Estimated by a model fitted to DFT

{"compound": "ZnTe", "space_group": "F-43m", "system": "migration of interstitial Ta, zinc-blende, charge +2", "method": "ML-r2SCAN", "rate-limiting migration barrier [eV]": 1.58}
{"compound": "SiC", "space_group": "F-43m", "system": "migration of interstitial Mg, 3C, charge 0", "method": "ML-estimated HSE06", "migration enthalpy [eV]": 1.81}